ScAlZrF₆ (Cm) by ML-r²SCAN+rVV10 → hole mass 1.8 m_e
Ba₃LaB₉O₁₈ (I4̄3d), neutral missing Ba atom (VBa), Ba-rich conditions by ML-r2SCAN → formation energy 11.4 eV
cubic PbS(100) on top of orthorhombic CsS(010) by ML-r²SCAN+rVV10 with HSE06 band edges → valence offset (film less substrate) 0.6 eV
film of hexagonal Ru(101̄0) on rhombohedral RbDyO₂(101̄1) by ML-r²SCAN+rVV10 with HSE06 band edges (remark: this method failed a lab check; 4f levels left out) → electron barrier 1.8 eV
Na₂La₂HfSe₆ (C2/m) by ML-r²SCAN+rVV10 → electron effective mass 0.7 electron masses
Sr₂Sc₁₄Hg₃O₅ (C2/c), neutral missing Sc atom (VSc), Sc-rich conditions by ML-r2SCAN → formation energy 1.2 eV
Ca3Ga2Sn4O14 (P321) by ML-HSE06 → estimated band gap 4.2 eV
FeNb on amorphous ZrO2 by ML-r2SCAN (remark: a learned potential made the glass; this method failed a lab check) → effective work function 3.9 eV
Cs₂Sc₂ZrSe₆ (C2/m), missing Sc atom (VSc), in the growth environment that most promotes this defect by ML-r²SCAN+rVV10 with HSE06 band edges (remark: further charges may be stable) → formation energy with Fermi level in mid gap 1.6 eV
(La₂O₃)₀.₆₃₅(SiO₂)₀.₂₆₁(Ta₂O₅)₀.₁₀₄ glass by ML-r²SCAN+rVV10 (remark: a learned potential made the glass) → density 6.1 g/cm³
LaNi3 on AlN(000-1) by ML-r²SCAN with HSE06 band edges (remark: this method failed a lab check) → electron barrier 2.9 eV
Zr₃Ti₂Co₃Si₄ (P6₃/mmc), Co_Si–Si_Co double antisite, charge: 0 by ML-r2SCAN → energy to exchange two nearby atoms 1.7 eV
BaTaNbSe₄ (Pbcm), temperature: 300 by ML-r2SCAN → mean lattice thermal conductivity with one isotope of each element at 300 K by the Boltzmann equation in r2SCAN 4 W/(m K)
Pb₂AcCl₂F₅ (C2/m) by ML-r2SCAN → shear modulus 21 GPa
Nb5Sb4 on AlGaN2(10-10) by ML-r2SCAN → interface energy 1.8 J/m²
In0.1875Al0.125Ga0.6875As0.75P0.25/Hg0.125Zn0.5Mg0.375Se on In0.25Al0.75As(001) by ML-HSE06 + spin-orbit coupling (remark: this method failed a lab check) → electron barrier from the first layer into the second 0.0 eV